ML estimates for known or invented materials (not calculations):

## ZrNi12Ge2P6 (space group I-42m)
ML-r2SCAN results
longitudinal sound speed: 6.18 km/s

## tetragonal Pt5AuSi (space group P4/mmm, No. 123)
ML-r2SCAN results
longitudinal sound speed: 4.09 km/s

## tetragonal HfZrMoZn (space group P4mm, No. 99)
ML-r2SCAN results
longitudinal sound speed: 4.36 km/s

## orthorhombic SrNiPdRe5 (space group Imm2, No. 44)
ML-r2SCAN results
longitudinal sound speed: 4.58 km/s

## C6H10Se5 (space group C2)
ML-r2SCAN+rVV10 results
longitudinal sound speed: 2.59 km/s

## MgTaInPt6 (space group Cmmm)
ML-r2SCAN results
longitudinal sound speed: 4.31 km/s

## orthorhombic La2PuNi3Al3 (space group Amm2, No. 38)
ML-r2SCAN results
longitudinal sound speed: 4.26 km/s

## hexagonal Sc2GeN (space group P63/mmc, No. 194)
ML-r2SCAN results
longitudinal sound speed: 7.28 km/s

## monoclinic Hf2Ga18PdRh3 (space group Cm, No. 8)
ML-r2SCAN results
longitudinal sound speed: 4.48 km/s

## Ca3Er4Ag4GeO14 (space group P1)
ML-r2SCAN results
longitudinal sound speed: 4.88 km/s

## tetragonal Y4Zn4NiPd11 (space group P4/mmm, No. 123)
ML-r2SCAN results
longitudinal sound speed: 4.51 km/s

## PtVTaO6 (space group P42nm)
ML-r2SCAN+U results
longitudinal sound speed: 6.44 km/s